# Properties predicted by machine learning

amorphous Al51Y31Mg18 oxynitride with 23% N by ML-r2SCAN with HSE06's shift (remark: a learned potential made the glass; this method failed a lab check) -> estimated band gap energy by the Tauc method 4.3 eV
glassy Ta-Ge-O (cation ratio Ta:Ge = 65:35) by ML-r2SCAN with HSE06's shift (remark: a learned potential made the glass; this method failed a lab check) -> estimated band gap energy by the Tauc method 4.9 eV
amorphous Si22Ta5Te73 by ML-r2SCAN with HSE06's shift (remark: a learned potential made the glass; this method failed a lab check) -> estimated band gap energy by the Tauc method 1.0 eV
glassy Si-Al-Hf-O (cation ratio Si:Al:Hf = 54:31:15) by ML-r2SCAN with HSE06's shift (remark: a learned potential made the glass; this method failed a lab check) -> estimated band gap energy by the Tauc method 6.2 eV
glassy Sr-Si-O (cation ratio Sr:Si = 61:39) by ML-r2SCAN with HSE06's shift (remark: a learned potential made the glass; this method failed a lab check) -> estimated band gap energy by the Tauc method 5.4 eV
glassy Pb-doped ZrO₂ (18 cation % Pb) by ML-r2SCAN with HSE06's shift (remark: a learned potential made the glass; this method failed a lab check) -> estimated band gap energy by the Tauc method 4.1 eV
melt-quenched amorphous silver-tin (77 at.% Ag and 23 at.% Sn) by ML-r2SCAN with HSE06's shift (remark: a learned potential made the glass; this method failed a lab check) -> estimated band gap energy by the Tauc method 1.8 eV
glassy germanium-antimony-selenium (11 at.% Ge, 17 at.% Sb and 72 at.% Se) by ML-r2SCAN with HSE06's shift (remark: a learned potential made the glass; this method failed a lab check) -> estimated band gap energy by the Tauc method 1.5 eV
amorphous W9Te91 by ML-r2SCAN with HSE06's shift (remark: a learned potential made the glass; this method failed a lab check) -> estimated band gap energy by the Tauc method 0.6 eV
glassy silicon-selenium-sulfur (40 at.% Si, 34 at.% Se and 26 at.% S) by ML-r2SCAN with HSE06's shift (remark: a learned potential made the glass; this method failed a lab check) -> estimated band gap energy by the Tauc method 2.6 eV
amorphous Si35Te31Sb34 by ML-r2SCAN with HSE06's shift (remark: a learned potential made the glass; this method failed a lab check) -> estimated band gap energy by the Tauc method 0.6 eV
glassy indium-selenium-sulfur (22 at.% In, 26 at.% Se and 52 at.% S) by ML-r2SCAN with HSE06's shift (remark: a learned potential made the glass; this method failed a lab check) -> estimated band gap energy by the Tauc method 1.6 eV
amorphous Zr64Nb15Zn14Ba7 oxide by ML-r2SCAN with HSE06's shift (remark: a learned potential made the glass; this method failed a lab check) -> estimated band gap energy by the Tauc method 4.6 eV
glassy gallium-antimony-selenium (16 at.% Ga, 47 at.% Sb and 37 at.% Se) by ML-r2SCAN with HSE06's shift (remark: a learned potential made the glass; this method failed a lab check) -> estimated band gap energy by the Tauc method 0.5 eV
glassy arsenic-tellurium-selenium (9 at.% As, 41 at.% Te and 50 at.% Se) by ML-r2SCAN with HSE06's shift (remark: a learned potential made the glass; this method failed a lab check) -> estimated band gap energy by the Tauc method 0.8 eV
glassy P₂₁.₉Mg₁₉.₄O₂₈.₂N₃₀.₆ by ML-r2SCAN with HSE06's shift (remark: a learned potential made the glass; this method failed a lab check) -> estimated band gap energy by the Tauc method 5.1 eV
glassy Si₂₈.₂Ta₈.₉O₃₁.₅N₃₁.₅ by ML-r2SCAN with HSE06's shift (remark: a learned potential made the glass; this method failed a lab check) -> estimated band gap energy by the Tauc method 3.6 eV
glassy Hf-Si-Al-O (cation ratio Hf:Si:Al = 69:18:13) by ML-r2SCAN with HSE06's shift (remark: a learned potential made the glass; this method failed a lab check) -> estimated band gap energy by the Tauc method 5.7 eV
glassy germanium-silicon-selenium-sulfur (36 at.% Ge, 17 at.% Si, 20 at.% Se and 27 at.% S) by ML-r2SCAN with HSE06's shift (remark: a learned potential made the glass; this method failed a lab check) -> estimated band gap energy by the Tauc method 1.1 eV
glassy germanium-arsenic-selenium (27 at.% Ge, 25 at.% As and 48 at.% Se) by ML-r2SCAN with HSE06's shift (remark: a learned potential made the glass; this method failed a lab check) -> estimated band gap energy by the Tauc method 1.3 eV
glassy Ti-Hf-Zr-Nb-O (cation ratio Ti:Hf:Zr:Nb = 57:20:13:10) by ML-r2SCAN with HSE06's shift (remark: a learned potential made the glass; this method failed a lab check) -> estimated band gap energy by the Tauc method 4.1 eV
amorphous As33Ga21Se29Te17 by ML-r2SCAN with HSE06's shift (remark: a learned potential made the glass; this method failed a lab check) -> estimated band gap energy by the Tauc method 1.1 eV
glassy Sn-Hf-Zn-O (cation ratio Sn:Hf:Zn = 45:37:18) by ML-r2SCAN with HSE06's shift (remark: a learned potential made the glass; this method failed a lab check) -> estimated band gap energy by the Tauc method 3.3 eV
glassy Hf-Ti-La-O (cation ratio Hf:Ti:La = 49:45:6) by ML-r2SCAN with HSE06's shift (remark: a learned potential made the glass; this method failed a lab check) -> estimated band gap energy by the Tauc method 4.3 eV